Estimated by a model fitted to DFT

crystal	theory	interface separation energy [J/m^2]
TbZn (100) (Pm-3m)/TiSi2 (021) (Cmcm) stack	surrogate r2SCAN+rVV10	3.1
Co2AlSi2 (11-20) (P-3m1)/Mo2C (101) (Pbcn) stack	surrogate r2SCAN+rVV10	3.6